Surrogate-model predictions

crystal  space group  system  method  binding energy of the complex for (Nb_Hf–Cu_i)^{•••} formed from Nb_Hf^{•} + Cu_i^{••} (positive means attraction) [eV]
monoclinic HfO2  P21/c  niobium-copper pair (Nb_Hf–Cu_i)  ML-HSE06  -0.32